These calculated values have been blurred a little, so none is exact.

If approximate r²SCAN is used for P in place of As at the interface of AlAs on GaAs(001) (1.56×10¹⁴ per cm²), the resulting dopant energy on the As sublattice deep inside GaAs, relative to the primary interface site is 0.11 eV.
Within approximate HSE, the dopant energy on the P sublattice deep inside InP, relative to the primary interface site for substitutional S on the As or P site at the In0.5Ga0.5As/InP(001) heterointerface (1.43×10¹⁴ atoms/cm²) comes to 0.02 eV.
We report the approximate r²SCAN E(Si site, 3rd atomic layer of Si) − E(main interface site) for Al substituting for Ge or Si at the Si0.5Ge0.5/Si(001) heterointerface (1.69×10¹⁴ atoms/cm²) (remark: the alloy is an ordered stand-in) as 0.33 eV.
Going by approximate r²SCAN, the dopant energy on the As sublattice deep inside GaAs, relative to the primary interface site for Se incorporated on the As sublattice at the Al0.5Ga0.5As-on-GaAs(001) interface (1.56×10¹⁴ atoms/cm²) should be about 0.10 eV.
With the approximate HSE functional, the dopant energy on the Si sublattice deep inside Si0.5Ge0.5, relative to the primary interface site for Mg in place of Ge or Si at the interface of Si0.5Ge0.5 on Si(001) (1.69×10¹⁴ per cm²) (remark: the alloy is an ordered stand-in) works out to about -0.04 eV.
The energy on the Si site in the first atomic layer of Si0.5Ge0.5 relative to the main interface site obtained with approximate r²SCAN for C in place of Ge or Si at the interface of Si0.5Ge0.5 on Si(111) (1.95×10¹⁴ per cm²) (remark: the alloy is an ordered stand-in) is 0.0 eV.
The energy of the interstitial configuration in the interior of silicon, measured from the primary interface site for Cl as an interstitial at the interface of GaP on Si(001) (1.69×10¹⁴ per cm²), according to approximate r²SCAN, is about -0.01 eV.
The approximate HSE result for the solute energy relative to the main interface site (Ge site, second atomic layer on the Ge side) of the Ge/Si0.25Ge0.75(001) heterojunction with an interfacial Ge or Si atom replaced by Pb (1.59×10¹⁴ atoms/cm²) (remark: the alloy is an ordered stand-in) is 0.00 eV.
For the E(Si site, 2nd Si0.5Ge0.5 atomic layer) − E(main interface site) of B substituting for Ge or Si at the Si0.5Ge0.5/Si(110) heterointerface (1.19×10¹⁴ atoms/cm²) (remark: the alloy is an ordered stand-in), approximate r²SCAN yields about 0.05 eV.
Within approximate HSE, the dopant energy on the As sublattice deep inside Al0.25Ga0.75As, relative to the primary interface site for S in place of As at the interface of Al0.25Ga0.75As on GaAs(001) (1.56×10¹⁴ per cm²) comes to about -0.06 eV.
Note on C in place of Ge or Si at the interface of Ge on Si(111) (1.95×10¹⁴ per cm²): ΔE vs. main interface site (Ge site, atomic layer 1 of Ge) with approximate HSE is 0.02 eV.
Here the energy difference ΔE for Ge-site substitution in bulk-like Ge, measured from the main interface site for P substituting for Ge or Si at the Ge/Si(001) heterointerface (1.69×10¹⁴ atoms/cm²) is given by approximate HSE as about 0.32 eV.
Method: approximate r²SCAN; property: E_rel (replacing Ga, GaAs atomic layer 3, ref. main interface site); structure: Si in place of Ga or In at the interface of In0.25Ga0.75As on GaAs(001) (1.56×10¹⁴ per cm²); value: about 0.0 eV.
The approximate HSE functional places the energy difference ΔE for Si-site substitution in bulk-like Si, measured from the main interface site for P substituting for Ge or Si at the Ge/Si(110) heterointerface (1.59×10¹⁴ atoms/cm²) at about -0.05 eV.
In the case of Be in place of Ge or Si at the interface of Si0.75Ge0.25 on Si(001) (1.69×10¹⁴ per cm²) (remark: the alloy is an ordered stand-in), the energy difference ΔE for Si-site substitution in bulk-like Si, measured from the main interface site from approximate r²SCAN is 0.3 eV.
